Learned estimates of DFT results for materials that may not exist (not simulated directly):

According to ML-DFT-r2SCAN, BF2 (C2/c, #15) has a transverse speed of sound of 1.99 km/s.
At the ML-DFT-r2SCAN level, PtPd6Ni (P4/mmm, #123) shows a v_F,rms of 3.76 ×10⁵ m/s.
According to ML-DFT-r2SCAN, Sn2AgNiCa (P4/nmm, #129) has a spectral reflectance R(λ) at 633 nm of 58.2 %.
At the ML-r2SCAN+U level, CsCeNiF6 (P-31c) shows a density of 4.03 g/cm3.
According to ML-DFT-r2SCAN, Cu5Ta4Ca (P4/mmm, #123) has an average interband ε₂ between 800 and 2500 nm of 38.6.
At the ML-r2SCAN+U and HSE06 level, Ni6Sc6Mg10O25 (P4122, #91) shows a hydrostatic d coefficient magnitude of 0.00 pC/N.
At the ML-DFT-r2SCAN level, Sn3Fe7Mn4Y2 (Immm, #71) shows a solar energy absorption of an opaque layer of 43.4 %.
At the ML-DFT-r2SCAN level, ScMoN3 (Ama2) shows a longitudinal speed of sound of 7.15 km/s.
According to ML-DFT-r2SCAN, rubidium peroxide (Rb2O2) (F222, #22) (at T = 300 K) has a phonon frequency at which cumulative κ_lat reaches 90% of the total of 96 cm^-1.
According to ML-r2SCAN with HSE06 band edges, PtIn2 deposited on CdS(10-10) (remark: this method failed a lab check) has a φ_Bp of 1.82 eV.
According to ML-DFT-r2SCAN, RbZnSn2B2AsO11 (I-4) has a largest ω_LO among the polar modes of 1182 cm^-1.
According to ML-DFT-HSE06, NbSrF7 (P21/m, #11) has an estimated band gap with SOC of 6.79 eV.